Surrogate-model predictions

{"compound": "Cr(110) on top of In4Te3(010)", "method": "ML-estimated r²SCAN+rVV10", "remark": "this method failed a lab check: work of separation", "work per unit area to separate the interface into two free surfaces [J/m^2]": 1.5}
{"compound": "CdTe(110) on top of SnTe(100)", "method": "ML-estimated r²SCAN+rVV10", "work per unit area to separate the interface into two free surfaces [J/m^2]": 0.4}
{"compound": "P6/mmm YSi2(10-10) on Pm-3m ScRh3(110)", "method": "ML-estimated r²SCAN+rVV10", "work per unit area to separate the interface into two free surfaces [J/m^2]": 4.5}
{"compound": "LuIr2(100) on top of Si(100)", "method": "ML-estimated r²SCAN+rVV10", "remark": "this method failed a lab check: work of separation", "work per unit area to separate the interface into two free surfaces [J/m^2]": 4.9}